Estimates, from a fitted model

For each compound: ML-estimated lattice part of the thermal conductivity [W m⁻¹ K⁻¹]; ML-estimated enthalpy of formation from the elements [eV/atom]
Sr1.5Ca0.5IrNbO6 4.52 -2.65
Na₂Tl₀.₀₅Ge₀.₉₅Se₃ 0.56 -0.87
YSn₆Pt₄ 1.64 -0.70
LaMgPd (space group P6₃/mmc, No. 194) 1.99 -0.65
SiSn2As3 4.39 -0.12
YbZn2Bi2 2.15 -0.41
MgNaNi (space group P4/nmm) 4.12 -0.01
ZrAg2PbSe4 0.405 -0.72